Compound  Symmetry  Functional  Average electron effective mass [m0]
SrCu₄TiO(PO₄)₄  P42₁2  ML-DFT (r2SCAN)  17.5